Estimates, from a fitted model

For each compound: ML-estimated fundamental band gap [electron volts]; ML-estimated atomic volume [Å³]; ML-estimated hardness [gigapascals]; ML-estimated thermal conductivity [W/(cm K)]
Mn0.7Zn0.3SiN2: 3.71 10.84 14.2 0.078
P2Cd3Se8: 2.19 25.9 1.86 0.0096
In2SiAg2S6: 2.41 22.4 2.29 0.0072
Ti3Ni3Sb4: 0.09 17.22 6.5 0.0458
Ge2Sb2Te2Se2.5S0.5: 0.77 26.8 0.98 0.0050
BeGa2O4 (Fd-3m, cubic): 5.87 9.01 15.9 0.141
LiAuSe4: 1.05 22.7 1.47 0.0154
Sr2Cu(FO)2: 2.13 14.16 5.3 0.0418